# A fitted model's guesses for materials that may not exist

Calculations on rhombohedral Ca3MnGeO6 (R-3c, #167) (for T = 300 K) with ML-r2SCAN+U yield a κ_lat without phonon-isotope scattering of 4 W m⁻¹ K⁻¹. With ML-DFT (r2SCAN), we obtain for Cu2MgSiSe3S (Cm) an average lattice thermal conductivity κL at room temperature without isotope scattering (Boltzmann transport equation, r2SCAN) of 5 W m⁻¹ K⁻¹.